Rough figures, taken from calculations and perturbed at random

- wurtzite AlN [P6_3mc], Ti–O defect pair (Ti(Al)–O(N)): approximate hybrid DFT (HSE06) E_bind for Fermi level at the valence band maximum (isolated defects minus complex) -0.83 eV
- β-Si3N4, O–Si defect pair (O(i)–Si(N)): approximate hybrid DFT (HSE06) (remark: Si_N–O_i can rearrange into a lower defect; the host may rearrange around O_i(-2)) E_bind for Fermi level at the conduction band minimum (isolated defects minus complex) 0.02 eV
- monoclinic ZrO2, diffusion of interstitial As, singly negative: approximate hybrid DFT (HSE06) migration energy in the (1 0 0) plane 1.98 eV
- 4H-SiC [P63mc], B on Si's site next to P on Si's site: approximate hybrid DFT (HSE06) E_bind for Fermi level at the conduction band minimum (isolated defects minus complex) 0.29 eV
- polar orthorhombic HfO2, diffusion of interstitial Ca, doubly positive: approximate DFT (r2SCAN) (remark: r2SCAN's barrier changed by +0.47 eV from the smaller supercell to the larger, so it may not be converged in the cell's size) [0 0 1] migration barrier 2.59 eV
- hexagonal La2O3, Al–Al defect pair (Al(La)–Al(La)): approximate hybrid DFT (HSE06) E_bind for (Al(La)-Al(La))× from Al(La)× + Al(La)× (isolated defects minus complex) 0.03 eV
- zinc blende GaAs [F-43m], Ga–Ga defect pair (Ga(As)–Ga(As)): approximate hybrid DFT (HSE06) E_bind for (Ga(As)-Ga(As))•• from Ga(As)• + Ga(As)• (isolated defects minus complex) 0.54 eV
- fluorite-type CaF2, diffusion of interstitial Pd, doubly positive, unpaired electrons: 2: approximate DFT (r2SCAN) (remark: r2SCAN's barrier changed by -0.37 eV from the smaller supercell to the larger, so it may not be converged in the cell's size) E_mig for 3D diffusion 2.61 eV
- h-BN [P6_3/mmc], Si–Al defect pair (Si(B)–Al(B)): approximate hybrid DFT (HSE06) E_bind for neutral pair from neutral constituents (isolated defects minus complex) 0.57 eV
- ordered Hf0.5Zr0.5O2 [Pc], Y–Mg defect pair (Y(Zr)–Mg(Hf)), an ordered alloy: approximate hybrid DFT (HSE06) (remark: the host may rearrange around Mg_Hf–Y_Zr(0); the host may rearrange around Mg_Hf(+1); a lower state of Mg_Hf(+1) may be missing) E_bind for (Mg(Hf)-Y(Zr))× from Mg(Hf)• + Y(Zr)′ (isolated defects minus complex) 0.71 eV
- diamond cubic Si [Fd-3m], S–Bi defect pair (S(Si)–Bi(Si)): approximate hybrid DFT (HSE06) E_bind for Fermi level at the valence band maximum (isolated defects minus complex) -0.02 eV
- monoclinic Ga2O3, vacancy–Ge defect pair (V(O)–Ge(Ga)): approximate hybrid DFT (HSE06) E_bind for neutral pair from neutral constituents (isolated defects minus complex) 0.1 eV
- anatase (TiO2), N–Mg defect pair (N(O)–Mg(Ti)): approximate hybrid DFT (HSE06) trap level Et − Ev (3-/0) 2.13 eV
- zinc blende GaP, vacancy–S defect pair (V(Ga)–S(P)): approximate hybrid DFT (HSE06) (remark: v_Ga can rearrange into a lower defect) E_bind for neutral pair from neutral constituents (isolated defects minus complex) 3 eV
- alpha-quartz SiO2 [P3_221], vacancy–Zr defect pair (V(Si)–Zr(Si)): approximate hybrid DFT (HSE06) (remark: Zr_Si–v_Si can rearrange into a lower defect) E_bind for (Zr(Si)-V(Si))′ from Zr(Si)× + V(Si)′ (isolated defects minus complex) 4.26 eV
- α-Al2O3, N–F defect pair (N(O)–F(O)): approximate hybrid DFT (HSE06) trap level Et − Ev (+/2+) 0.67 eV